Learned estimates of DFT results for materials that may not exist (not first-principles results).

ML-r²SCAN run on selenium in aluminum at 550 K finished: ΔG_seg at grain boundaries = -0.91 eV
ML-r²SCAN run on iron in molybdenum at 600 K finished: ΔG_seg at grain boundaries = -0.63 eV
ML-r²SCAN run on Mn in Ti at 500 K finished: ΔG_seg at grain boundaries = -0.17 eV
ML-r²SCAN run on technetium in copper at 800 K finished: ΔG_seg at grain boundaries = -0.29 eV
ML-r²SCAN run on tin in ruthenium at 500 K finished: ΔG_seg at grain boundaries = -0.70 eV
ML-r²SCAN run on arsenic in molybdenum at 500 K finished: ΔG_seg at grain boundaries = -1.27 eV
ML-r²SCAN run on tin in cobalt at 800 K finished: ΔG_seg at grain boundaries = -0.64 eV
ML-r²SCAN run on Cr in Ta at 900 K finished: ΔG_seg at grain boundaries = -0.61 eV
ML-r²SCAN run on Se in Rh at 500 K finished: ΔG_seg at grain boundaries = -1.14 eV
ML-r²SCAN run on strontium in titanium at 650 K finished: ΔG_seg at grain boundaries = -0.48 eV
ML-r²SCAN run on fluorine in platinum at 400 K finished: ΔG_seg at grain boundaries = -0.70 eV
ML-r²SCAN run on titanium in nickel at 450 K finished: ΔG_seg at grain boundaries = -0.42 eV